Task: estimate the ML-r2SCAN meta-GGA result for intermetallic Zr$_{3}$NbNi$_{2}$ (space group Fd$\bar{3}$m).
Answer: plasma frequency 2.05 eV

Task: estimate the ML-r²SCAN+U and HSE06 result for AlRuGaS$_{6}$ (aluminum ruthenium gallium sulfide) (space group P4$_{2}$nm).
Answer: optical permittivity ε$_{opt}$ 9.7

Task: estimate the ML-HSE06 with spin–orbit coupling result for the junction between In$_{0.25}$Ga$_{0.75}$As$_{0.0625}$Sb$_{0.9375}$ and In$_{0.4375}$Al$_{0.5625}$As$_{0.9375}$Sb$_{0.0625}$ (substrate: InP(001)) (remark: this method failed a lab check).
Answer: electron barrier from the first layer into the second layer -0.15 eV

Q: What does ML-r²SCAN+rVV10 with HSE06 band edges give for Fm-3m LaS(100) on C2/c Ba2ZnO3(001) (remark: this method failed a lab check)?
A: The Schottky barrier height for electrons is 0.34 eV.